# Surrogate-model predictions for materials that may not exist (not calculations)

Calculations on Sc and Sr on each other's sites in orthorhombic S4Sc2Sr (No. 62) (charge: 0) with ML-r²SCAN yield a ΔE for site exchange of a nearby atom pair of 2.44 eV.
Calculations on Im-3m Ta(100) on I-42d AgGaTe2(110) with ML-r²SCAN+rVV10 with HSE06 band edges (remark: this method failed a lab check) yield a Schottky barrier to the conduction band of 0.41 eV.
With ML-r²SCAN+rVV10 with HSE06 band edges, we obtain for 1L bismuth oxyiodide on a 1T-TaSe2 electrode (remark: this method failed a lab check) a Schottky barrier to the conduction band of 0.20 eV.
Calculations on a-La21.7Si16.4O55.1N6.8 with ML-HSE06 (remark: a learned potential made the glass) yield an estimated band gap including tail states of 4.74 eV.
With ML-r²SCAN with HSE06's shift, we obtain for a-P26.8Zr6.3O41.5N25.4 (remark: a learned potential made the glass; this method failed a lab check) an estimated optical band gap Eg from the Tauc plot of 4.04 eV.
With ML-PBEsol, we obtain for rhombohedral Al6BCo10Si6 (No. 166) a B0 of 200 GPa.
Calculations on K(O2)4 (P1) with ML-HSE06 yield an estimated energy band gap of 0.93 eV.
With ML-r²SCAN, we obtain for the orthorhombic CaCu5In (011) surface (No. 62) a vacuum work function of 3.42 eV.